Estimates, from a fitted model

For each compound: ML-estimated fundamental band gap [eV]; ML-estimated Debye temperature [K]; ML-estimated thermal expansion coefficient α [×10⁻⁶ K⁻¹]
MoO1.92S0.08 | 1.30 549 6.2
lithium titanium tungsten oxide (Li2TiWO6) | 3.46 510 15
silver copper indium sulfide (Ag0.18Cu0.82In5S8) | 1.37 256 10
K3DyTa0.1V1.9O8 | 3.60 334 19
In2Si3N6 | 3.34 595 4.5
Ge2Ru | 0.36 444 10
TlSbS1.5Te0.5 | 1.05 152 19
La3TaMo2O11 | 0.94 410 10
Zr0.3Ta1.7N3.03O0.12 | 1.63 488 5.8
cadmium mercury telluride (Cd0.13Hg0.87Te) | 0.14 138 5.3
V0.15CuSb0.85S2 | 1.14 257 11
MoZnAs2O7 | 3.33 281 17
Fe2GeSe4 | 0.58 217 15
barium manganese molybdenum sulfide (Ba0.99Mn0.01Mo3S10) | 1.42 228 15
thallium aluminum tin sulfide (Tl2Al2SnS6) | 2.48 191 15
InP0.62Sb0.38 | 0.65 250 5.0